Please note that all values here are machine-learned estimates of the indicated method's results, not actual calculations or measurements. Some random noise has been added.

Modelling Ta at an interstitial site at the plane of contact between V2Ga5 (relaxed from COD 9008112) and SiGe(001) (remark: an idealized interface) with estimated r2SCAN, one finds that the interface segregation energy (lowest-energy interface site minus semiconductor bulk site) is about -2.2 eV.
This section concerns a single Ag interstitial directly beside the Be_Si substitutional defect in silicon, whose pairing energy (isolated neutral defects minus neutral pair, positive if bound) in estimated HSE06 is 2.1 eV.
We report the estimated HSE06 binding energy (energy released when two neutral defects form a neutral pair) for SiGe, ordered as zinc blende (the real alloy is random) containing one F atom in place of a host Si atom and Bi occupying one Si site as nearest neighbours as 0.83 eV.
For a system consisting of rutile TiO2 containing the Re_Ti substitutional defect and a vacancy left by a missing Ti atom as nearest neighbours, the estimated HSE06 association energy (energy released on pairing, with all species neutral) is 3.2 eV.
